Estimated by a model fitted to DFT

[estimated r²SCAN+rVV10] Fm-3m Cu (100) grown on I-42m Zr3GeO8 (001) (remark: this method failed a lab check: work of separation): work of separation (WoS) = 1.25 J/m^2
[estimated r²SCAN+rVV10] P63/mmc Mg (10-10) grown on I4/m CsAgO (100) (remark: this method failed a lab check: work of separation): work of separation (WoS) = 0.6 J/m^2
[estimated r²SCAN+rVV10] Pm-3m MgPd(111) on Fd-3m Fe3O4(111): work of separation (WoS) = 2.11 J/m^2
[estimated r²SCAN+rVV10] Pm-3m SrTl(110) on P6/mmm TaB2(0001): work of separation (WoS) = 2.46 J/m^2
[estimated r²SCAN+rVV10] La (111) in contact with ZrN (110) (remark: this method has passed no lab check, and failed one on pairs that react): interfacial cleavage energy = 2.94 J/m^2
[estimated r²SCAN+rVV10] Pm-3m PrHg (100) grown on Pnma Ca2Ge (001) (remark: this method failed a lab check: work of separation): work of separation (WoS) = 1.43 J/m^2
[estimated r²SCAN+rVV10] Pbcn Mo2C (010) grown on I4/mcm Ir3Si (101): work of separation (WoS) = 4.97 J/m^2
[estimated r²SCAN+rVV10] F-43m CuI(110) on Cmc21 BaZnF4(010): work of separation (WoS) = 0.36 J/m^2